Machine-learning estimates, not calculations

When ScGe2(021) grown on Co2B(211) is calculated with ML-predicted r²SCAN+rVV10, the interfacial work of separation is 3 J m⁻².
We ran ML-predicted r²SCAN+rVV10 on In(101) on Sn-ended CaSnO3(010) (orthorhombic perovskite structure) (remark: this method failed a lab check: a work of adhesion's change between two substrates) and found that its interfacial work of separation is 1.13 J m⁻².
When hexagonal Co(10-10) grown on CaO(100) is calculated with ML-predicted r²SCAN+rVV10 (remark: this method failed a lab check: work of separation), the interfacial work of separation is 1.08 J m⁻².
We ran ML-predicted r²SCAN+rVV10 on LaMg3(100) grown on Ti2GaC(0001) and found that its interfacial work of separation is 2.43 J m⁻².
We ran ML-predicted r²SCAN+rVV10 on CsCl(110) grown on YCuO2(11-22) and found that its interfacial work of separation is 0.76 J m⁻².
We ran ML-predicted r²SCAN+rVV10 on Ta2Se(001) grown on NbRh3(100) and found that its interfacial work of separation is 1.75 J m⁻².
When BiInO3(010) grown on tetragonal GeO2(100) is calculated with ML-predicted r²SCAN+rVV10, the interfacial work of separation is 0.94 J m⁻².
When Pm-3n Nb3Sn(100) on P63/mmc Ta3AlC2(0001) is calculated with ML-predicted r²SCAN+rVV10, the interfacial work of separation is 4.37 J m⁻².
When Pm-3m AuZn(110) on P42/n Hf3Ge(110) is calculated with ML-predicted r²SCAN+rVV10, the interfacial work of separation is 3.86 J m⁻².
We ran ML-predicted r²SCAN+rVV10 on Mg3Nb6O11(11-20) grown on CaPtO3(110) and found that its interfacial work of separation is 3.92 J m⁻².
When hexagonal BN(0001) grown on Ca2SiO4(110) is calculated with ML-predicted r²SCAN+rVV10, the interfacial work of separation is 0.28 J m⁻².
When SnO2(110) grown on BP(100) is calculated with ML-predicted r²SCAN+rVV10, the interfacial work of separation is 2.94 J m⁻².
We ran ML-predicted r²SCAN+rVV10 on FeAl6(001) grown on WC(10-11) and found that its interfacial work of separation is 3.7 J m⁻².
We ran ML-predicted r²SCAN+rVV10 on P41212 Ti5Si4(001) on I41md NbP(001) and found that its interfacial work of separation is 4.24 J m⁻².
When 6H SiC(0001)A grown on SrSe(100) is calculated with ML-predicted r²SCAN+rVV10, the interfacial work of separation is 0.89 J m⁻².
We ran ML-predicted r²SCAN+rVV10 on PdSi(011) grown on LiI(111) (remark: this method failed a lab check: work of separation) and found that its interfacial work of separation is 0.42 J m⁻².
We ran ML-predicted r²SCAN+rVV10 on AlTi4N3(0001) grown on Ir(100) and found that its interfacial work of separation is 6.75 J m⁻².
When Ti9Se2(010) grown on Ag2SiO3(010) is calculated with ML-predicted r²SCAN+rVV10 (remark: this method failed a lab check: work of separation), the interfacial work of separation is 2.86 J m⁻².
We ran ML-predicted r²SCAN+rVV10 on the interface between Ir(001) and AlPO4(10−12) (berlinite type) (remark: this method failed a lab check: a work of adhesion's change between two substrates) and found that its interfacial work of separation is 0.94 J m⁻².
We ran ML-predicted r²SCAN+rVV10 on SrRuO3(010) grown on InGaN2(010) [wurtzite (10-10)] (remark: this method failed a lab check: work of separation) and found that its interfacial work of separation is 1.6 J m⁻².
We ran ML-predicted r²SCAN+rVV10 on CuInS2(110) grown on Cu2GeSe3(010) and found that its interfacial work of separation is 1.21 J m⁻².
We ran ML-predicted r²SCAN+rVV10 on PtCoO2(0001) grown on TmIn3(100) and found that its interfacial work of separation is 4.82 J m⁻².
We ran ML-predicted r²SCAN+rVV10 on the interface between Pt(111) and Ti2N(111) (anti-rutile type) (remark: this method has passed no lab check, and failed one on pairs that react) and found that its interfacial work of separation is 4.35 J m⁻².
When P42/mnm IrO2(100) on Cmcm Pd3S(001) is calculated with ML-predicted r²SCAN+rVV10, the interfacial work of separation is 2.16 J m⁻².
We ran ML-predicted r²SCAN+rVV10 on the interface between CuZn(110) and HfGeO4(112) (scheelite type) (remark: this method failed a lab check: a work of adhesion's change between two substrates) and found that its interfacial work of separation is 1.54 J m⁻².
When V8N(100) grown on NbO(110) is calculated with ML-predicted r²SCAN+rVV10, the interfacial work of separation is 3.25 J m⁻².
We ran ML-predicted r²SCAN+rVV10 on Y2C(0001) grown on CuAlS2(110) (remark: this method failed a lab check: work of separation) and found that its interfacial work of separation is 1.89 J m⁻².
When YNi2(111) grown on NaNO3(0001) is calculated with ML-predicted r²SCAN+rVV10 (remark: this method failed a lab check: work of separation), the interfacial work of separation is 4.13 J m⁻².
We ran ML-predicted r²SCAN+rVV10 on the interface between La(111) and MgTiO3(0001) (ilmenite type) (remark: this method failed a lab check: a work of adhesion's change between two substrates) and found that its interfacial work of separation is 1.38 J m⁻².
We ran ML-predicted r²SCAN+rVV10 on cubic TaN(100) grown on SrMg(100) and found that its interfacial work of separation is 1.73 J m⁻².
We ran ML-predicted r²SCAN+rVV10 on Au(111) grown on Ba2ZrO4(001) (remark: this method failed a lab check: work of separation) and found that its interfacial work of separation is 0.73 J m⁻².
We ran ML-predicted r²SCAN+rVV10 on HoHg(110) grown on TbZn(110) and found that its interfacial work of separation is 2.44 J m⁻².